Estimated by a model fitted to DFT

{"compound": "alpha-Al2O3", "system": "phosphorus substituting for oxygen next to a V_O vacancy", "method": "ML-estimated HSE06", "binding energy for P_O(0) + v_O(+2) → P_O–v_O(+2) [eV]": 1.32}
{"compound": "zinc-blende SiGe", "system": "single C interstitial next to the K_i defect, an ordered alloy", "method": "surrogate HSE06", "energy gain upon C_i(-1) + K_i(+1) → C_i–K_i(0) [eV]": 0.89}
{"compound": "zinc-blende GaAs", "system": "Na in place of one Ga atom paired with a Cl_i interstitial", "method": "ML-predicted HSE06", "binding energy (Fermi level at the conduction band's bottom) [eV]": -0.03}
{"compound": "polar orthorhombic HfO2", "system": "bromine in place of one oxygen atom paired with a hafnium vacancy", "method": "ML-predicted HSE06", "binding energy of the neutral pair [eV]": 6.69}
{"compound": "2H-MoS2", "system": "Li on the Mo sublattice and substitutional Ag on the Mo site on neighbouring sites", "method": "surrogate HSE06", "association energy for Ag_Mo(0) + Li_Mo(-1) → Ag_Mo–Li_Mo(-1) [eV]": 1.41}
{"compound": "wurtzite GaN", "system": "Cd replacing a Ga atom next to Y replacing a Ga atom", "method": "ML-HSE06", "binding energy (positive if they attract) (Cd_Ga(+1) + Y_Ga(0) → Cd_Ga–Y_Ga(+1)) [eV]": 0.05}
{"compound": "zircon-type HfSiO4", "system": "Mo on Si's site next to Nb on Hf's site", "method": "estimated HSE06", "pair binding energy for a Fermi level at the conduction band's bottom [eV]": -0.25}
{"compound": "hexagonal BN", "system": "Ca_B-V_B pair", "method": "ML-estimated HSE06", "binding energy (attraction positive) for Ca_B(-1) + v_B(-2) → Ca_B–v_B(-3) [eV]": 1}